Machine-learning estimates, not calculations

- α-quartz SiO2, Na_Si-H_i pair: ML-predicted HSE06 energy released by the reaction Na_Si(-1) + H_i(+1) → Na_Si–H_i(0) 3.16 eV
- rock-salt MgO, Al on Mg's site next to interstitial Na: surrogate HSE06 reaction energy gain for Al_Mg(+1) + Na_i(+1) + 2 e⁻ → Al_Mg–Na_i(0) 0.06 eV
- 4H-SiC, 1NN complex of one Be atom in an interstitial position with an extra Ni atom between lattice sites: estimated HSE06 binding energy associated with Be_i(+1) + Ni_i(0) → Be_i–Ni_i(+1) 1.04 eV
- 2H-WSe2, arsenic in place of one selenium atom paired with tantalum substituting for tungsten: surrogate HSE06 binding energy (positive if they attract) (Fermi level at the conduction band's bottom) -0.7 eV
- theta-Al2O3 (C2/m), substitutional Si on the O site and substitutional Mg on the Al site on neighbouring sites: ML-predicted HSE06 reaction energy gain for Mg_Al(-1) + Si_O(-2) → Mg_Al–Si_O(-3) -0.98 eV
- diamond cubic Si (Fd-3m), Bi in place of one Si atom beside an Al_Si substitution: ML-estimated HSE06 energy lowering upon pairing, Al_Si(-1) + Bi_Si(+1) → Al_Si–Bi_Si(0) 0.67 eV
- α-quartz GeO2, vacant O site next to a Mn_i interstitial: estimated HSE06 energy gain upon v_O(0) + Mn_i(+1) → v_O–Mn_i(+1) 0.81 eV
- crystalline InGaZnO4, with Ga and Zn ordered in rows, Mn at a site normally held by Zn next to a single Be atom replacing Zn: estimated HSE06 binding energy for E_F pinned at the valence band's top -0.18 eV
- monoclinic HfO2, In replacing a Hf atom paired with a P atom occupying a Hf site: ML-predicted HSE06 neutral-state association energy 4.17 eV
- 2H-WS2 (P63/mmc), nearest-neighbor pair of an Y_W substitution and potassium on the tungsten site: ML-estimated HSE06 binding energy (positive if they attract) (K_W(-1) + Y_W(-2) → K_W–Y_W(-3)) 0.41 eV
- h-BN (P63/mmc), extra Cu atom between lattice sites and a single N vacancy side by side: ML-estimated HSE06 stabilization energy of the pair in v_N(-1) + Cu_i(-1) → v_N–Cu_i(-2) 2.58 eV
- zinc-blende ZnSe, K at an interstitial site with the Se_i defect as its nearest neighbour: surrogate HSE06 binding energy (attraction positive) for K_i(+1) + Se_i(0) → K_i–Se_i(+1) 0.24 eV
- wurtzite ZnO, nearest-neighbour configuration of Cl substituting for O and a single Si atom replacing Zn: ML-HSE06 binding energy, neutral complex from neutral partners -1.72 eV
- wurtzite GaN, Hf_Ga-H_i pair: surrogate HSE06 binding energy (positive if they attract) (Hf_Ga(+1) + H_i(-1) → Hf_Ga–H_i(0)) 1.19 eV
- ZB GaAs, Sr occupying one Ga site and the N_i defect side by side: estimated HSE06 binding energy of the neutral pair 0.99 eV
- zinc-blende CdTe, 1NN complex of one W atom in place of a host Cd atom with Fe occupying one Cd site: ML-HSE06 complex binding energy with E_F at mid-gap 0.13 eV